Compound & Symmetry & Method & Valence spin splitting coefficient α [eV Å] \\
\hline
HfTiS$_{4}$ & P-3m1 & ML-r2SCAN + SOC & 0.0000 \\
CaAlF$_{5}$ & Immm & ML-r2SCAN + SOC & 0.0000 \\
Ca$_{3}$GeN$_{3}$F & C2/c & ML-r2SCAN + SOC & 0.0000 \\
C$_{12}$H$_{12}$Br$_{2}$N$_{2}$Ge & C2/c & ML-r2SCAN + SOC & 0.0000 \\